Throughout this document, values are a machine-learned model's estimates of what the named functional would produce, not calculations or measurements. Some random noise has been added.

[estimated HSE06 hybrid DFT] The E<sub>b</sub> (neutral defects, positive means attraction) for the Pd–Na complex (Pd<sub>i</sub>–Na<sub>i</sub>) in tetragonal strontium titanate is 1.2 eV.
Entry for substitutional Li on the Ge site complexed with Ag in an interstitial position in rutile germanium dioxide (P4<sub>2</sub>/mnm): estimated HSE06 hybrid DFT pair binding energy (neutral defects, positive = bound) = 5.56 eV.
The value we adopt for the estimated r2SCAN meta-GGA interface segregation energy (referenced to the dopant inside the semiconductor, negative if the best interface site attracts it) of the a-Al<sub>2</sub>O<sub>3</sub>/Si (100) heterointerface hosting the niobium interstitial (remark: an idealized interface; a learned potential made the glass) is about -0.5 eV.
With estimated HSE06 hybrid DFT, the association energy (energy released on pairing) for neutral defects for a complex of Bi incorporated on the O sublattice and Sc at an interstitial site in anatase titanium dioxide is 1.5 eV.
